In place of calculations or measurements, all entries below give a machine-learned model's estimate of what the named method would yield. Some random noise has been added.

Within the ML-predicted HSE06 approximation, the defect-pair binding energy (all species neutral, positive for attraction) for Mo on the Si sublattice adjacent to the Nb-on-N substitution in Si2N2O takes the value 2.1 eV.
The work of separation (relaxed, with the impurity staying on whichever surface gives the lower energy) that ML-predicted r2SCAN+rVV10 assigns to TaN(11-20) (ε-TaN structure) covered first with Si at a coverage of 0.60 ML and then with Cu(111) (remark: this method has passed no lab check, and failed one on pairs that react) is 1.77 J/m2.
Evaluating the segregation energy for the amorphous Y0.6B0.4O1.5/Si(001) heterointerface hosting substitutional Se on the Si site (remark: an idealized interface; a learned potential made the glass) with ML-predicted r2SCAN gives -1.7 eV.
The ML-predicted r2SCAN+rVV10 prediction for the relaxed film-substrate work of separation of N-ended antiperovskite-type Ti3AlN(001) covered first with 11.9 atoms of O per square nanometre and then with Cr(110) (remark: this method has passed no lab check, and failed one on pairs that react) is 2.2 J/m2.
The neutral-state binding energy that ML-predicted HSE06 assigns to the first-neighbour pair formed by the N-on-As substitution and C on the As sublattice in AlAs is -0.2 eV.
Result for the La5Si3 (relaxed from COD 1531377)/Ge(001) heterointerface hosting the Co interstitial (remark: an idealized interface), ML-predicted r2SCAN level, segregation energy (energy change on moving the dopant from inside the semiconductor to its most stable interface site): about -2.8 eV.
With ML-predicted HSE06, the defect-pair binding energy (all species neutral, positive for attraction) for interstitial Au in the first coordination shell of Sb occupying one N site in bulk hexagonal BN is 1.31 eV.
Note that the ML-predicted r2SCAN segregation energy per dopant atom for the Mg-on-Si substitution where Ca meets Si(001) (remark: an idealized interface) is -2.8 eV.
The ML-predicted r2SCAN+rVV10 data give the relaxed work of separation (impurity left on the energetically preferred surface) for SiC(11-20) (4H structure) coated with Cu(001), with B impurities at 9.3e14 cm⁻² at the boundary (remark: this method failed its lab check) as about 2.92 J/m².
Next is the NV cluster in Ge with interstitial Mo attached, where ML-predicted HSE06 puts the trap binding energy (last interstitial only, all species neutral, positive if trapped) at 4.7 eV.
For a vacant site bordered by three Bi in substitutional positions in silicon with an extra W atom between lattice sites attached (remark: all defects neutral), ML-predicted HSE06 gives the stepwise interstitial binding energy as 1.0 eV.
Next is anti-anatase-type Mo2N(100) coated with Bi(0001), with 3.0 atoms/nm² of N at the boundary (remark: this method has passed no lab check, and failed one on pairs that react), where ML-predicted r2SCAN+rVV10 puts the relaxed interfacial work of separation at 0.59 J/m2.
The ML-predicted r2SCAN work of separation for Cu(111) bonded to N-ended tungsten carbide-type TaN(10-12) with Al at 0.40 monolayer coverage in between (remark: not checked against measurements) is 2.4 J/m².
Note that the ML-predicted HSE06 trapping energy (energy released when the neutral cluster binds one more neutral interstitial) for a single W interstitial added to the dopant-decorated vacancy AsV in Si (Fd-3m) is 3.4 eV.
What does ML-predicted HSE06 give for the sequential binding energy (energy with which the preformed neutral cluster holds one further neutral interstitial) of a dopant-vacancy complex of composition B2V in Ge after capturing the Ru interstitial? 4.3 eV.
The ML-predicted HSE06 data give the pairwise binding energy for HfSiO4 (I41/amd) containing Sr at a site normally held by Hf and a single Zn atom replacing Hf as nearest neighbours (remark: all defects neutral) as about -1.0 eV.
For reference, the ML-predicted r2SCAN impurity-modified work of separation for the Pt(111)/ZrO2(001) (tetragonal zirconia structure) interface after the addition of Si at a coverage of 1/2 ML (remark: not checked against measurements) is 0.9 J/m².
If you need the association energy (energy released on pairing, with all species neutral) for an interstitial F atom and one In atom in place of a host Si atom in adjacent positions in the hafnon, HfSiO4 lattice, ML-predicted HSE06 gives 1.4 eV.
